Properties predicted by machine learning

ZrVSi on top of Si(111) by ML-r2SCAN with HSE06 band edges (remark: this method failed a lab check) → Schottky barrier height for electrons 0.35 eV
film of Ni(001) on InTaO₄(010) (wolframite type) by ML-r2SCAN+rVV10 with HSE06 band edges → Schottky barrier height for electrons 1.78 eV
CoNi2OsPd2Pt4 (space group P4mm) by ML-r2SCAN meta-GGA → elastic shear modulus 102 GPa
glassy Ge₀.₄₁Se₀.₀₈S₀.₅₁ by ML-r2SCAN with HSE06's shift (remark: a learned potential made the glass; this method failed a lab check) → estimated optical gap E_opt from Tauc extrapolation 1.67 eV
Al0.6875Ga0.3125P/In0.0625Al0.9375As on GaAs(001) by ML-HSE06 + SOC (remark: this method failed a lab check) → conduction band lineup (In₀.₀₆₂₅Al₀.₉₃₇₅As measured from Al₀.₆₈₇₅Ga₀.₃₁₂₅P) 0.32 eV
Ho(101̄1) on top of hexagonal ZnS(0001)A [4H polytype] by ML-r2SCAN+rVV10 with HSE06 band edges (remark: this method failed a lab check; 4f levels left out) → Schottky barrier height for electrons 1.19 eV
Ga2 Hf1 S8 Sr2 (space group P3m1) by ML-r2SCAN+rVV10 (remark: without LO-TO splitting) → highest optical phonon frequency at Γ 467 cm⁻¹
Na2Si2H (space group C2/c), H vacancy by ML-DD-RSH-CAM (remark: further charges may be stable) → donor level (+1/0) above E_v 0.67 eV
β-Al₀.₂₅In₀.₂₅Ga₁.₅O₃/β-(AlₓGa₁₋ₓ)₂O₃ (x = 0.75) heterojunction on β-Al₂O₃(2̄01) by an ML model of a dielectric-dependent hybrid + SOC (remark: this method failed a lab check) → valence band lineup (β-Al₀.₂₅In₀.₂₅Ga₁.₅O₃ measured from β-Al₁.₅Ga₀.₅O₃) 0.62 eV
KBaPdTaO6 (space group R3m) by ML-r2SCAN meta-GGA → static dielectric constant 34.9
glassy Pb₀.₄₅Bi₀.₃₂Nb₀.₁₅W₀.₀₈O₁.₅₄₅ by ML-r2SCAN with HSE06's shift (remark: a learned potential made the glass; this method failed a lab check) → estimated optical gap E_opt from Tauc extrapolation 3.20 eV
F6 Fe1 Rb1 (space group P1̄) by ML-r2SCAN+U → effective hole mass 10.9 m_0